Crystal; Theory; Remark; Conduction band step from the first layer to the second layer [eV]
In0.9375Ga0.0625As0.25P0.75/InxAl1−xAs (x = 0.0625) interface (substrate: In0.9375Ga0.0625P(001)); ML-HSE06 + spin-orbit coupling; this method failed a lab check; 0.5
ZnxCd1−xSe (x = 0.4375)/Cd0.25Mg0.75S0.625Se0.375 interface (substrate: Zn0.5Cd0.5Se(001)); ML-HSE06 + spin-orbit coupling; this method failed a lab check; 0.7
InxAl1−xAs (x = 0.8125)/GaAs interface (substrate: Si(001)); ML-HSE06 + spin-orbit coupling; this method failed a lab check; 0.4
InxGa1−xAs (x = 0.625)/CdS interface (substrate: InP(001)); ML-HSE06 + spin-orbit coupling; this method failed a lab check; 0.2
InSb/AlxGa1−xSb (x = 0.4375) interface (substrate: MgTe(110)); ML-HSE06 + spin-orbit coupling; this method failed a lab check; 0.3
Zn0.4375Cd0.5Mg0.0625S0.125Te0.875/AlAs1−xSbx (x = 0.75) interface (substrate: InP(001)); ML-HSE06 + spin-orbit coupling; this method failed a lab check; 0.1
InxAl1−xN (x = 0.1875)/InxAl1−xN (x = 0.375) interface (substrate: GaN(10−10)); ML-HSE06 + spin-orbit coupling; this method failed a lab check; -0.6
In0.1875Al0.125Ga0.6875As0.4375P0.5625/AlxGa1−xAs (x = 0.5625) interface (substrate: In0.125Al0.875As(001)); ML-HSE06 + spin-orbit coupling; this method failed a lab check; 0.2
AlAs/In0.0625Al0.3125Ga0.625P on InP(001); ML-HSE06 + spin-orbit coupling; this method failed a lab check; -0.2
Ge1−xSnx (x = 0.125)/Si1−xGex (x = 0.25) interface (substrate: Si(001)); ML-HSE06 + spin-orbit coupling; this method failed a lab check; -0.2
GaAs1−xSbx (x = 0.625)/InxAl1−xP (x = 0.875) interface (substrate: InP(110)); ML-HSE06 + spin-orbit coupling; this method failed a lab check; -0.1
GaSb/Al0.625Ga0.375As0.1875Sb0.8125 on InP(110); ML-HSE06 + spin-orbit coupling; this method failed a lab check; 0.1
InxGa1−xAs (x = 0.375)/InxAl1−xP (x = 0.9375) interface (substrate: InP(001)); ML-HSE06 + spin-orbit coupling; this method failed a lab check; 0.4
InxAl1−xN (x = 0.1875)/In0.25Al0.5625Ga0.1875N interface (substrate: GaN(0001)); ML-HSE06 + spin-orbit coupling; this method failed a lab check; -0.4
Si0.625Ge0.3125Sn0.0625/Ge on Si0.5Ge0.5(001); ML-HSE06 + spin-orbit coupling; this method failed a lab check; 0.3
Mg0.25Zn0.75O/Al0.125Ga0.875N on In0.125Ga0.875N(10−10); ML-HSE06 + spin-orbit coupling; this method failed a lab check; 0.1
CdS0.8125Se0.1875/In0.5Al0.5As on InP(110); ML-HSE06 + spin-orbit coupling; this method failed a lab check; 0.5
AlP/Hg0.0625Zn0.9375Se on GaP(001); ML-HSE06 + spin-orbit coupling; this method failed a lab check; 0.3
In0.9375Ga0.0625As0.5625P0.4375/InxGa1−xP (x = 0.875) interface (substrate: InP(001)); ML-HSE06 + spin-orbit coupling; this method failed a lab check; 0.3
Ge/Si1−xGex (x = 0.875) interface (substrate: GaAs(001)); ML-HSE06 + spin-orbit coupling; this method failed a lab check; 0.0
GaAs1−xSbx (x = 0.0625)/HgxCd1−xS (x = 0.1875) interface (substrate: InAs(001)); ML-HSE06 + spin-orbit coupling; this method failed a lab check; 0.0
In0.6875Al0.0625Ga0.25As/AlAs interface (substrate: GaP0.5Sb0.5(001)); ML-HSE06 + spin-orbit coupling; this method failed a lab check; 0.6
Hg0.3125Zn0.1875Mg0.5S0.4375Se0.3125Te0.25/Al0.375Ga0.625As0.0625P0.9375 interface (substrate: GaAs0.0625P0.9375(001)); ML-HSE06 + spin-orbit coupling; this method failed a lab check; 0.5
InAs/MgSe1−xTex (x = 0.1875) interface (substrate: GaSb(001)); ML-HSE06 + spin-orbit coupling; this method failed a lab check; 1.4
AlAs1−xSbx (x = 0.5625)/CdS1−xTex (x = 0.125) interface (substrate: Ge(110)); ML-HSE06 + spin-orbit coupling; this method failed a lab check; -0.5
In0.75Al0.25P/Al0.125Ga0.875As on In0.25Ga0.75As(001); ML-HSE06 + spin-orbit coupling; this method failed a lab check; -0.2
In0.8125Ga0.1875As0.8125P0.1875/In0.875Al0.125As0.3125P0.6875 on InP(110); ML-HSE06 + spin-orbit coupling; this method failed a lab check; 0.3
In0.25Al0.25Ga0.5As/In0.375Al0.625As0.375P0.625 interface (substrate: In0.5Ga0.5As(110)); ML-HSE06 + spin-orbit coupling; this method failed a lab check; 0.4
InxGa1−xAs (x = 0.1875)/AlxGa1−xP (x = 0.25) interface (substrate: GaP(001)); ML-HSE06 + spin-orbit coupling; this method failed a lab check; 0.2
In0.75Ga0.25As/In0.1875Al0.8125As0.3125Sb0.6875 on InP(001); ML-HSE06 + spin-orbit coupling; this method failed a lab check; 1.0
In0.1875Al0.25Ga0.5625As/AlxGa1−xAs (x = 0.4375) interface (substrate: GaAs(001)); ML-HSE06 + spin-orbit coupling; this method failed a lab check; 0.3
In0.75Ga0.25P/In0.5625Al0.1875Ga0.25As0.8125Sb0.1875 on InP(001); ML-HSE06 + spin-orbit coupling; this method failed a lab check; -0.2